Learned estimates of DFT results for possibly hypothetical materials (not calculations)

When the (100) face of EuMgGe in Pnma is calculated with an ML model of the study of adsorption in HSE06+D4 (starting from r2SCAN+rVV10's structures), the S adsorption energy (HSE06+D4) is -2.61 eV.
We ran an ML model of the study of adsorption in HSE06 (starting from r2SCAN's structures) on the (112̄0) face of ZnZrO₃ in R3̄ and found that its E_ads of OH (HSE06) is 1.40 eV.
When the (112̄0) face of Mn₆Si₂B in P6̄2m is calculated with ML-RPBE, the RPBE adsorption energy of OH is -0.96 eV.
We ran ML-r²SCAN on the (211) face of Bi₁₂CO₂₀ in I23 and found that its H₂O adsorption energy (r2SCAN) is -0.80 eV.
We ran ML-RPBE on the (110) surface of Ru11Si5 in Pm-3m and found that its RPBE adsorption energy of OH is -0.12 eV.
We ran ML-RPBE on the (001) face of Ti₄CrC₄ in I4/m and found that its RPBE-calculated oxygen adsorption energy ΔE_O* is -1.88 eV.
When the (110) face of RhSnP in Pmn2₁ is calculated with ML-RPBE, the RPBE-calculated sulfur adsorption energy ΔE_S* is -0.47 eV.
We ran ML-r²SCAN on the (110) face of Ni₂LaAg in Fm3̄m and found that its CO adsorption energy (r2SCAN) is -2.31 eV.
When the (001) face of Dy₂NiGe₆ in Cmce is calculated with ML-r²SCAN, the Ead of F using r²SCAN is -1.98 eV.
We ran ML-r²SCAN on the (331) face of Hf₁₄Al₁₃Co₅Sn₇ in P4̄3m and found that its Ead of O using r²SCAN is -3.15 eV.
We ran ML-r²SCAN on the (001) face of TiLa₁₄Ga in C2/m and found that its Ead of H using r²SCAN is -0.95 eV.
When the (001) surface of Sr3Ru2O7 in I4/mmm is calculated with an ML model of the study of adsorption in HSE06+D4 (starting from r2SCAN's structures), the ΔE_ads(NH₂) at the HSE06-D4 level is 0.56 eV.